Surrogate-model predictions

BeO (beryllium oxide) (#186), diffusion of interstitial Hf, wurtzite, charge state +4 | ML-HSE | migration barrier: 2.59 eV
ZrO2 (P21/c), Ta migration by the interstitial mechanism, monoclinic, charge +4 | ML-HSE | migration barrier: 2.29 eV
WSe2 (tungsten diselenide) (#194), diffusion of interstitial Zr, bulk 2H, charge state +2 | ML-r²SCAN | migration barrier: 1.73 eV
Y2O3 (yttrium oxide) (#206), O-vacancy-assisted migration of O-site S, bixbyite, charge state +2 | surrogate HSE | migration barrier: 1.89 eV